Learned estimates of DFT results for possibly hypothetical materials.

At the ML-HSE06 on a learned potential's paths level, Cu_i migration in Cu2MgGeSe4 (I-42m) (ion charge: 1, path: the easiest) shows an activation energy for migration of 0.27 eV.
At the ML-r2SCAN level, Mn21In3CuSi2W18 (P1) shows a bare plasma frequency ω_pl of 1.42 eV.
According to ML-r2SCAN+U, VRu3Rh8O24 (R3m) has an elastic shear modulus of 87 GPa.
According to ML-DD-RSH-CAM with spin-orbit coupling, BaSn2O5 (Pa-3) has a predicted bandgap of 4.12 eV.
According to ML-r2SCAN+rVV10 with HSE06 band edges, tetragonal CdZnTe2(100) [zincblende (110)] covered by tetragonal MgH2(101) has a valence-band edge of MgH2 above that of CdZnTe2 of -2.11 eV.
According to an ML model of a dielectric-dependent hybrid + SOC, the β-Al1.25In0.25Ga0.5O3/β-Ga0.75Al1.25O3 interface on β-Al1.5In0.25Ga0.25O3(010) (remark: this method failed a lab check) has a valence-band edge of β-Al1.25In0.25Ga0.5O3 above that of β-Al1.25Ga0.75O3 of -0.07 eV.
According to ML-r2SCAN+U, K3Mo2O8 (C2/c) has an elastic shear modulus of 11.5 GPa.
At the ML-r2SCAN+rVV10 level, CaOI2 (R3m) shows a ΔH_f of -1.64 eV/atom.
According to ML-r2SCAN, Li3BaGe2 (C2/m) has a plasma energy ħω_p (r2SCAN) of 2.54 eV.
According to ML-r2SCAN, a (001)-oriented Zr9GaCu6O14 surface (P4/nmm) has a surface energy γ of 0.77 J/m2.
At the ML-r2SCAN+rVV10 level, Sb3Te2H3N4 (Pnnm) shows a B_0 of 25.5 GPa.
At the ML-r2SCAN+rVV10 level, glassy Y24.7Al14.5Ba7.5O27.8N25.6 (remark: a learned potential made the glass) shows a Young's modulus of elasticity of 95 GPa.
According to ML-r2SCAN+rVV10, monolayer GaSe on Ti3C2Cl2 has an unrelaxed W_sep of 0.23 J/m2.
At the ML-HSE06 level, FeBr3 (C2/c) shows an electronic contribution to the dielectric constant of 4.51.
According to ML-r2SCAN, MoN2 (P63/mmc) has an ε_s of 16.0.
According to ML-r2SCAN with HSE06 band edges, PtIn2/Si(110), with Se segregation (remark: this method failed a lab check) has a Schottky barrier to the conduction band of 0.50 eV.
At the ML-r2SCAN+rVV10 with HSE06 band edges level, rhombohedral CsICl2(01-12) covered by cubic TiRu(110), fit 3 (remark: this method failed a lab check) shows a Schottky barrier to the conduction band of 1.85 eV.
At the ML-r2SCAN level, Ca2LaZn6 (P6/mmm) shows an elastic shear modulus of 20.5 GPa.
According to ML-r2SCAN+rVV10 with HSE06 band edges, tetragonal SnO(001) covered by cubic BaMoO3(100) (remark: this method failed a lab check) has a Schottky barrier to the conduction band of -0.28 eV.
According to ML-HSE06, V13Co6Bi3B3O43 (Pbcm) has an electronic contribution to the dielectric constant of 5.14.
According to ML-HSE06 + SOC, the GaAs/In0.1875Al0.125Ga0.6875As0.0625P0.9375 interface on AlAs0.4375P0.5625(001) (remark: this method failed a lab check) has a conduction-band edge of In0.1875Al0.125Ga0.6875As0.0625P0.9375 above that of GaAs of 0.14 eV.
According to ML-r2SCAN+rVV10, a (0001)-oriented Y6InSe4S4 surface (R-3) has a work function φ of 4.05 eV.
According to ML-BEEF-vdW, on RPBE's structures, a (0001)-oriented YFe2IrB2 surface (R-3m) has a BEEF-vdW-computed energy of adsorption for CO of -2.11 eV.
At the ML-r2SCAN level, a (110)-oriented Zr6ScSnTe15Se surface (P4/mmm) shows a work function φ of 4.86 eV.